Estimates, from a fitted model

# ML-estimated thermal conductivity λ [W m⁻¹ K⁻¹]; ML-estimated polycrystalline bulk modulus [GPa]; ML-estimated Debye θ [K]
Eu1 P3 Pd5: 9.1, 128, 240
orthorhombic FeIO (Pmmn): 4.43, 34.5, 210
NaGdTe$_2$: 1.42, 30.4, 190
Y$_2$P$_7$Cu$_{12}$: 11.6, 115, 330
tetragonal CsIn$_2$AgSe$_4$ (I$\bar{4}$2d): 0.56, 26.9, 150
Pb$_3$CuSe$_5$: 0.62, 40.0, 150
CeAl$_{12}$Ni$_4$: 26.3, 111, 520
BaY$_2$S$_4$: 1.89, 65, 300
cubic Co$_5$Dy$_3$O$_{12}$ (Ia$\bar{3}$d): 6.4, 192, 510
Zn5.7FeSn0.3O8: 6.4, 156, 440
Y$_3$SrLiPtO$_8$: 1.68, 137, 430
NaLiO$_{0.8}$Te$_{0.2}$: 2.80, 45.3, 460
Cu$_{0.766}$Ag$_{0.2416}$Na$_{0.0154}$In$_{1.008}$Te$_{1.969}$: 1.72, 40.2, 180
ScPt$_2$Si: 13.6, 186, 300
Sb$_2$S$_{2.5}$Se$_{0.5}$: 1.03, 28.4, 210
AgGa$_5$: 43.5, 64, 250
Tl$_6$ZnTe$_4$: 0.390, 23.2, 110
Ta$_2$Mo$_3$O$_{14}$: 4.18, 38.6, 280
LiBiTe$_2$: 0.70, 30.4, 170
Cs5InGeSbP3: 0.63, 18.2, 140
ZnSnP$_{0.9}$As$_{1.1}$: 3.43, 66, 310
HfZrMoCl$_2$O$_6$: 2.28, 53, 290
Eu$_3$MnCu$_3$SbAs$_3$: 1.79, 55, 230
Ca$_3$Ir$_2$O$_7$: 4.76, 156, 390
FeAg$_2$Br$_2$Cl$_3$: 0.74, 23.1, 150
Hf$_{0.04}$Zr$_{0.96}$Si: 25.5, 143, 520
Cd$_{0.4}$Mn$_{0.6}$Te: 1.63, 36.8, 170
ZnSiAs$_{0.7}$P$_{1.3}$: 11.8, 88, 410
Nd0.02Yb0.98VO4: 4.18, 141, 420
Mn$_3$Ge$_2$Te$_6$: 1.60, 28.3, 160
Cs$_3$In$_2$F$_6$Cl$_3$: 1.21, 21.8, 190
MgSnAsN: 6.0, 78, 330